Machine-learning estimates, not calculations

compound	theory	remark	work of separation [J/m²]
Nb₃Se₄ (101̄0) [P6₃/m]/Nb₅Si₃ (110) [I4/mcm]	estimated r2SCAN+rVV10	-	1.9
Pm-3m TiTc(111) on P63/mmc BN(0001)	estimated r2SCAN+rVV10	this method failed a lab check: work of separation	0.85
Nb₃S₄ (101̄0) [P6₃/m]/AlF₃ (101̄4) [R3̄c]	estimated r2SCAN+rVV10	this method failed a lab check: work of separation	1.01
Pt₂Ge₃ (001) [Pnma]/Mo (110) [Im3̄m]	estimated r2SCAN+rVV10	-	3.66
LaCu₂ (101̄0) [P6/mmm]/Mo (111) [Im3̄m]	estimated r2SCAN+rVV10	-	3.8
NdTe (100) [Fm3̄m]/NaF (100) [Fm3̄m]	estimated r2SCAN+rVV10	this method failed a lab check: work of separation	0.42
HfMo₂ (100) [Fd3̄m]/BaCO₃ (101) [Pnma]	estimated r2SCAN+rVV10	this method failed a lab check: work of separation	1.29
TiSi (210) [Pnma]/Li (110) [Im3̄m]	estimated r2SCAN+rVV10	-	1.71
Cr₃C₂ (101) [Pnma]/MoS₂ (0001) [R3m]	estimated r2SCAN+rVV10	this method failed a lab check: work of separation	1.12
Ti₂AlC (0001) [P6₃/mmc]/NdPt₂ (110) [Fd3̄m]	estimated r2SCAN+rVV10	-	4.12
Cs (110) [Im3̄m]/ZnGa₂O₄ (110) [Fd3̄m]	estimated r2SCAN+rVV10	this method failed a lab check: work of separation	1.2
PtGe (011) [Pnma]/Nb₅N₆ (101̄0) [P6₃/mcm]	estimated r2SCAN+rVV10	-	2.58
Pt₃Sn (111) on top of Ti-ended CaTiO₃ (010) (orthorhombic perovskite structure)	estimated r2SCAN+rVV10	this method failed a lab check: a work of adhesion's change between two substrates	1.27
R-3m CdCl2(0001) on F-43m GaN(110)	estimated r2SCAN+rVV10	-	0.33
Pnma PtSi(100) on I41/amd Mo2N(001)	estimated r2SCAN+rVV10	-	3.21
BaTe₃ (100) [P4̄2₁m]/BaSi₂O₅ (100) [Pnma]	estimated r2SCAN+rVV10	-	0.43
P6/mmm LaZn5(10-10) on I4/mcm Co2B(110)	estimated r2SCAN+rVV10	-	3.91
In (110) [I4/mmm]/PtIn₂ (110) [Fm3̄m]	estimated r2SCAN+rVV10	-	1.47
Tm₂O₂S (0001) [P3̄m1]/InGaO₃ (101̄2) [P6₃/mmc]	estimated r2SCAN+rVV10	-	1.33
Pnnm CaBr2(100) on P4/nmm BaHI(001)	estimated r2SCAN+rVV10	-	0.2
Ba₂Bi₂O₅ (100) [P2₁/c]/BiCuS₂ (001) [Pnma]	estimated r2SCAN+rVV10	-	0.63
Al (111) [Fm3̄m]/MoO₂ (101) [P4₂/mnm]	estimated r2SCAN+rVV10	-	2.33
P63/mmc TlInS2(0001) on P63/mmc InGaO3(0001)	estimated r2SCAN+rVV10	-	0.33
PtSe₂ (0001) [P3̄m1]/Bi₂Ir₂O₇ (111) [Fd3̄m]	estimated r2SCAN+rVV10	-	1.19